# Learned estimates of DFT results

With ML-r2SCAN with hybrid band edges, we obtain for a-Sm<sub>0.6</sub>B<sub>0.4</sub>O<sub>1.29</sub>N<sub>0.14</sub>/4H-SiC (remark: a learned potential made the glass; this method failed a lab check; 4f levels left out) a conduction-band offset ΔE<sub>c</sub> (Sm<sub>0.6</sub>B<sub>0.4</sub>O<sub>1.29</sub>N<sub>0.14</sub> minus 4H-SiC) of 0.8 eV.

With ML-r2SCAN+rVV10, we obtain for actinium gadolinium aluminum hydride (Ac<sub>2</sub>GdAl<sub>3</sub>H<sub>18</sub>) in R-3m an estimated VBM–CBM gap of 3.0 eV.

With ML-r2SCAN+rVV10, we obtain for Tl2CdGeTe4 in I-42m (remark: without LO-TO splitting) a top zone-centre optical mode of 223 1/cm.

With ML-DFT-HSE06, we obtain for PbLiCsF6 in P312, no. 149 an optical dielectric constant of 2.0.